Machine-learning estimates, not calculations

| Compound | Method | Remark | Separation work [J/m^2] |
|---|---|---|---|
| body-centered cubic Mo(111) covered by hexagonal Hf₅Si₃(0001) | surrogate r2SCAN+rVV10 | - | 5.28 |
| Cmcm DyCl3(001) on Pnma MoO3(100) | surrogate r2SCAN+rVV10 | - | 0.02 |
| P-6m2 MoP(0001) on Aem2 Bi2TeO5(100) | surrogate r2SCAN+rVV10 | this method failed a lab check: work of separation | 2.64 |
| orthorhombic ScGe(001) covered by B2 TmTl(110) | surrogate r2SCAN+rVV10 | - | 1.87 |